melt-quenched amorphous BAlO<sub>x</sub>N<sub>y</sub> (B:Al = 51:49, O:N = 90:10) | ML-r2SCAN+rVV10 (remark: a learned potential made the glass) | formation energy: -2.65 eV/atom
amorphous Hf91Sc9 oxynitride with 39% N | ML-r2SCAN with HSE06's shift (remark: a learned potential made the glass; this method failed a lab check) | predicted Tauc gap: 3.43 eV
SrCaTiGeO<sub>6</sub> (Pc) | ML-r2SCAN, quasi-harmonic to first order | mean linear thermal expansion at 300 K by r2SCAN: 9.3 10⁻⁶/K
cubic NiAl(111)/cubic YB<sub>12</sub>(100) | ML-r2SCAN+rVV10 (remark: this method failed a lab check) | work of separation: 3.82 J/m²
TiMoN<sub>2</sub> (P4/mmm) | ML-r²SCAN | bulk modulus: 316 GPa
RbCdCl3 (Pnma), Se on Cl's site | ML-HSE06 (remark: further charges may be stable) | transition level above valence band (+1/0): 1.84 eV
YBiGeO<sub>6</sub> (P312) | ML-r2SCAN+rVV10 | bulk modulus: 158 GPa
rhombohedral Bi<sub>4</sub>Te<sub>3</sub>(10-14)/SiO<sub>2</sub>(001) [I-42d] | ML-r2SCAN+rVV10 (remark: this method failed a lab check) | work of separation: 1.08 J/m²